Machine-learning estimates, not calculations

monoclinic HfO2 in P21/c, interstitial Cr next to interstitial Li by surrogate HSE06 (remark: shallow levels aren't counted) -> (+2/+1) charge transition level above the VBM 3.44 eV
beta-Si3N4 in P63/m, In on Si's site next to Si on N's site by ML-predicted HSE06 (remark: shallow levels aren't counted) -> (+2/+1) charge transition level above the VBM 1.57 eV
bixbyite In2O3 in Ia-3, F on O's site next to Na on In's site by ML-estimated HSE06 (remark: shallow levels aren't counted) -> (0/-1) charge transition level above the VBM 0.75 eV
4H-carborundum, Cl-S pair (Cl_C–S_Si) by ML-predicted HSE06 (remark: shallow levels aren't counted) -> (+1/0) charge transition level above the VBM 2.57 eV
wurtzite aluminium nitride in P6₃mc, Re-S pair (Re_Al–S_N) by ML-predicted HSE06 (remark: shallow levels aren't counted) -> (+3/+2) charge transition level above the VBM 1.35 eV
ordered Hf₀.₅Zr₀.₅O₂ in Pc, La-C pair (La_Hf–Cᵢ), an ordered alloy by ML-estimated HSE06 (remark: shallow levels aren't counted) -> (0/-1) charge transition level above the VBM 3.2 eV
monoclinic zirconium oxide in P2₁/c, B-Te pair (B_Zr–Te_O) by ML-estimated HSE06 (remark: shallow levels aren't counted) -> (+5/+3) charge transition level above the VBM 1.17 eV
hexagonal La2O3 in P-3m1, Te on O's site next to interstitial Li by estimated HSE06 (remark: shallow levels aren't counted) -> (+5/+3) charge transition level above the VBM 1.03 eV
diamond cubic elemental silicon, H-Te pair (H_Si–Te_Si) by ML-HSE06 (remark: shallow levels aren't counted) -> (+1/0) charge transition level above the VBM 0.6 eV
diamond (carbon), O-C pair (O_C–Cᵢ) by ML-HSE06 (remark: shallow levels aren't counted) -> (+2/+1) charge transition level above the VBM 0.31 eV
B4 zinc monoxide, vacancy-Zn pair (V_O–Znᵢ) by ML-estimated HSE06 (remark: shallow levels aren't counted) -> (+4/+2) charge transition level above the VBM 0.42 eV
rutile GeO2 in P42/mnm, Be on Ge's site next to Si on Ge's site by ML-estimated HSE06 (remark: shallow levels aren't counted) -> (+1/0) charge transition level above the VBM 0.31 eV
α-Al2O3 in R-3c, Sn on Al's site next to Zn on Al's site by ML-HSE06 (remark: shallow levels aren't counted) -> (+2/+1) charge transition level above the VBM 0.15 eV
zincblende aluminium arsenide, vacancy-Na pair (V_As–Naᵢ) by ML-estimated HSE06 (remark: shallow levels aren't counted) -> (+2/0) charge transition level above the VBM 0.91 eV
zincblende Si₀.₅Ge₀.₅, Be-K pair (Be_Si–K_Si), an ordered alloy by surrogate HSE06 (remark: shallow levels aren't counted) -> (-2/-3) charge transition level above the VBM 0.93 eV
2H-MoS2 in P63/mmc, C on Mo's site next to interstitial Na by estimated HSE06 (remark: shallow levels aren't counted) -> (0/-1) charge transition level above the VBM 0.5 eV